Output of a DFT surrogate for known or invented materials

La2GaBi4 (No. 115) | ML-r²SCAN+rVV10 | heat of formation with spin-orbit effects included: -0.72 eV per atom
ZnIn2Se3S (No. 1) | ML-DFT-r2SCAN | phonon band center: 154 cm-1